Q: What does ML-r2SCAN+rVV10 with HSE06 band edges give for hexagonal CuScO2(11-20) on an orthorhombic Cd2GeAs4(001) substrate?
A: The valence band discontinuity ΔE_v (positive if higher in CuScO2) is -0.9 eV.

Q: What does ML-DFT-r2SCAN give for Nb3Ga6Fe3Ni3Pd2 (P1)?
A: The Drude plasma frequency is 1.8 eV.

Q: What does ML-r2SCAN+rVV10 give for rhombohedral NaScO2(0001)/orthorhombic Ag2BaSnS4(010) (remark: this method failed a lab check)?
A: The work of separation per unit area is 0.3 J/m².

Task: estimate the ML-r2SCAN+rVV10 result for the (100) surface of Tl3VSe4 (I-43m).
Answer: E_surf 0.3 J/m²

Q: What does ML-DFT-r2SCAN give for CaMg4Sn2 (R-3m)?
A: The Drude plasma frequency is 3.6 eV.

Q: What does ML-r2SCAN with HSE06 band edges give for the ZnO(000-1)–WB2 interface (remark: this method failed a lab check)?
A: The Φ_Bn is -0.2 eV.

Task: estimate the ML-DFT-r2SCAN result for a-Si0.41B0.32Al0.27OxNy (N/(N+O) = 0.22) (remark: a learned potential made the glass).
Answer: static dielectric constant ε_0 5.4

Q: What does ML-DFT-r2SCAN give for KNaHfSn3GeO10 (Pm)?
A: The conduction-band effective mass is 0.5 mₑ.